Mn2Sb2TeMo2 (11-1) (Pm, monoclinic) by ML-DFT (r2SCAN) => work function 4.42 eV